Estimated by a model fitted to DFT

compound, symmetry, system, functional, result
monoclinic HfO2, P21/c, Na on Hf's site next to interstitial O, ML-HSE06 hybrid DFT, binding energy (positive if they attract) (Fermi level at the host's own trapped hole's level) 0.55 eV
2H-molybdenum(IV) sulfide, -, Sn_Mo–Be_Mo, surrogate HSE06 hybrid DFT, binding energy (positive if they attract) (Be_Mo(0) + Sn_Mo(0) → Be_Mo–Sn_Mo(0)) 0.67 eV